Machine-learning estimates, not calculations

1. 4H-carborundum (P6$_3$mc, #186), Ta–Si defect pair (TaSi–SiC): ML-HSE06 hybrid DFT E$_b$ (positive if bound) for Si$_{C}^{0}$ + Ta$_{Si}^{+1}$ -> (Si$_{C}$–Ta$_{Si}$)$^{+1}$ 0.51 eV
2. o-hafnium(IV) oxide (Pca2$_1$, #29), Te–Ca defect pair (TeO–CaHf): surrogate HSE06 hybrid DFT E$_b$ (positive if bound) for Ca$_{Hf}^{-2}$ + Te$_{O}^{+4}$ -> (Ca$_{Hf}$–Te$_{O}$)$^{+2}$ 2.45 eV